A fitted model's guesses

Crystal & Space group & Case & Method & Remark & Result \\
\hline
Zr$_3$GeC$_2$ & No. 194 & (0001) slab & ML-r2SCAN+rVV10 & - & surface energy γ 2.5 J m-2 \\
VAlO$_4$ & No. 13 & - & ML-r2SCAN & - & predicted electronic band gap 1.8 eV \\
BaZn3S4 & P1 & - & an ML model of an optimally tuned hybrid with spin-orbit coupling & - & predicted electronic band gap 3.6 eV \\
C$_7$H$_{14}$CdN$_2$O$_{11}$P$_2$ & No. 2 & - & ML-r2SCAN+rVV10 & - & predicted electronic band gap 3.5 eV \\
amorphous As81Al19 oxide & - & - & an ML model of a learned potential & - & density (d) 3.3 g cm⁻³ \\
Pt$_3$Ru & No. 2 & - & ML-r2SCAN & - & predicted electronic band gap 0.0 eV \\
Li2BaSnSe4 & I-42m & (100) surface & ML-r2SCAN+rVV10 & - & VBM depth below vacuum 6.3 eV \\
Zr$_2$Sm$_2$O$_5$S$_2$ & No. 139 & T/K = 300 & ML-r2SCAN & - & isotopically pure lattice thermal conductivity 8 W/(m K) \\
Mg5Se4S & Immm & Fe on Mg's site & ML-r2SCAN with HSE06 band edges & further charges may be stable & ε(0/−) − E$_v$ 2.6 eV \\
TiZrBr8 & P2 & - & ML-r2SCAN+rVV10 & - & predicted electronic band gap 2.0 eV \\
amorphous Ta$_{0.55}$Si$_{0.45}$O$_{1.517}$N$_{0.506}$ & - & - & an ML model of a learned potential & - & density (d) 5.3 g cm⁻³ \\
Si (110) with a ZrNi overlayer & - & - & ML-r2SCAN & - & interface energy E$_{int}$ -0.3 J m-2 \\
Mg$_4$V$_{11}$ & No. 10 & - & ML-r2SCAN & - & plasma energy 2.0 eV \\
Si (111) with a NbAu$_2$ overlayer & - & - & ML-r2SCAN & - & interface energy E$_{int}$ 0.8 J m-2 \\
Au2Si3Bi & Cmcm & Au and Si on each other's sites, charge: 0 & ML-r2SCAN & - & antisite pair formation energy (nearby sites) 1.1 eV \\
LaAl0.25Lu0.75O3/SrHfO3 on BaTiO3(001) & - & - & an ML model of a dielectric-dependent hybrid+SOC & this method failed a lab check & valence band offset (LaAl$_{0.25}$Lu$_{0.75}$O$_3$ relative to SrHfO$_3$) 1.0 eV \\
F-43m ZnSe(110) on Cmc21 Ca3Ti2O7(100) & - & - & ML-r2SCAN+rVV10 with HSE06 band edges & - & valence band offset (ZnSe relative to Ca$_3$Ti$_2$O$_7$) 2.0 eV \\
CuPd (110)–rock salt-type KCl (001) interface & - & - & ML-r2SCAN+rVV10 & this method failed a lab check & ideal work of separation 0.5 J m-2 \\
SnSc$_2$O$_5$ & No. 2 & - & ML-r2SCAN+rVV10 & - & E$_f$ -3.1 eV per atom \\
amorphous Y55Si35Sc10 oxynitride with 14% N & - & - & ML-HSE06 & a learned potential made the glass & predicted electronic gap counting tail states 4.6 eV \\
Ba$_3$Ge$_3$N$_5$ & No. 2 & - & ML-r2SCAN & - & electronic part of the relative permittivity at the r²SCAN level 6.4 \\
InAlAs$_2$ (110) with a TaSn$_2$ overlayer & - & - & ML-r2SCAN & - & interface energy E$_{int}$ 0.9 J m-2 \\
amorphous Ga$_{12}$Si$_{34}$Te$_{12}$Se$_{42}$ & - & - & ML-r2SCAN+D3 & a learned potential made the glass & energy of formation per atom -0.3 eV per atom \\
Al$_4$Nb$_3$Be & No. 221 & - & ML-r2SCAN & - & shear modulus μ 62 GPa \\
beryllium in hexagonal close-packed cobalt at 500 K & - & - & ML-r2SCAN & - & intergranular segregation free energy -0.3 eV \\
ordered Zn$_{0.125}$Cd$_{0.5}$Hg$_{0.375}$Te$_{0.75}$Se$_{0.25}$ & No. 19 & - & ML-r2SCAN & - & E$_f$ -0.4 eV per atom \\
VTaBa$_3$Te$_3$Se$_9$ & No. 164 & - & ML-r2SCAN+rVV10 & without LO-TO splitting & top zone-centre optical mode 274 cm-1 \\
ScAl$_3$ (111)/LaInO$_3$ (100) interface & - & - & ML-r2SCAN+rVV10 & this method failed a lab check & ideal work of separation 2.0 J m-2 \\
In0.1875Al0.8125N/Al0.4375Ga0.5625N on GaN(0001) & - & - & ML-HSE06+SOC & this method failed a lab check & valence band offset (In$_{0.1875}$Al$_{0.8125}$N relative to Al$_{0.4375}$Ga$_{0.5625}$N) 0.0 eV \\
ZnCu$_4$Mn & No. 12 & (110) slab & ML-r2SCAN & - & surface energy γ 1.6 J m-2 \\
VTi$_2$AlO$_6$ & No. 1 & - & ML-r2SCAN+U & - & E$_f$ -3.1 eV per atom \\
InNa$_3$F$_6$ & No. 132 & - & ML-r2SCAN & - & electronic part of the relative permittivity at the r²SCAN level 1.9 \\